crystal	symmetry	functional	remark	hydrostatic pressure coefficient of the energy gap [meV/GPa]
monoclinic Sr8GaGeSb5	C2/c	ML-r²SCAN+rVV10	-	-39
Ca3CrFe3IrO12	P-1	ML-r²SCAN	-	-4
monoclinic K3Gd(AsO4)2	P2_1/m	ML-r²SCAN	-	69
orthorhombic CuGe11H6N16	Pbcn	ML-r²SCAN+rVV10	-	5
triclinic AgPd(TiO3)2	P-1	ML-r²SCAN	-	-9
Rb2KAcCl6	P21/c	ML-r²SCAN+rVV10	-	146
AgScSeS	C2/m	ML-r²SCAN	-	-45
orthorhombic Mn2SiH4	Pnma	ML-r²SCAN+U	-	-32
orthorhombic AcBiO3	Imma	ML-r²SCAN	-	-4
orthorhombic Sm3OsO7	Cmcm	ML-r²SCAN	4f levels left out	-10
orthorhombic SiNBr	Pmmn	ML-r²SCAN+rVV10	-	10
monoclinic RhP2O6	C2/m	ML-r²SCAN	-	1
monoclinic BaNaF7	P2_1/m	ML-r²SCAN+U	-	-21
rhombohedral Pb3(GeO4)2	R-3m	ML-r²SCAN+rVV10	-	6
Be2HfF8	P4/nnc	ML-r²SCAN	-	34
InH2(BH4)	C2/c	ML-r²SCAN+rVV10	-	-111
monoclinic C2H9N4O4P	Cc	ML-r²SCAN+rVV10	-	-67
monoclinic Ca5NbAs5	Cm	ML-r²SCAN	-	-34
orthorhombic Bi4SnS7	Pmn2_1	ML-r²SCAN	-	-80
Ba11Ta6S28	P-3m1	ML-r²SCAN+rVV10	-	-41
K2Hf2PdS6	P42/m	ML-r²SCAN+rVV10	-	-17
triclinic Ag2ZnF12	P-1	ML-r²SCAN+rVV10	-	-21
monoclinic C12H16AlN4O4	P2_1/c	ML-r²SCAN+rVV10	-	-47